Estimated by a model fitted to DFT

P6/mmm BaAg5(10-10) on R-3m RbTmS2(10-14) by estimated r²SCAN+rVV10 (remark: this method failed a lab check: work of separation) -> separation work 1.01 J/m²
Ir2Si(001) on top of CuAu(110) by estimated r²SCAN+rVV10 -> separation work 3.03 J/m²
Bi2Se3(0001) on top of Ge2Sb2Te5(0001) by estimated r²SCAN+rVV10 -> separation work 0.33 J/m²
hexagonal GaN(0001)B on top of Bi2Se3(0001) by estimated r²SCAN+rVV10 -> separation work 0.57 J/m²
YZn(110) on top of Zn2V2O7(110) by estimated r²SCAN+rVV10 (remark: this method failed a lab check: work of separation) -> separation work 2.26 J/m²
Pnma BaI2(001) on P63mc AlN(0001)B by estimated r²SCAN+rVV10 -> separation work 0.81 J/m²
ZrOS(100) on top of hexagonal MoTe2(0001) by estimated r²SCAN+rVV10 -> separation work 0.52 J/m²
YB12(110) on top of Nb5Te4(100) by estimated r²SCAN+rVV10 -> separation work 1.16 J/m²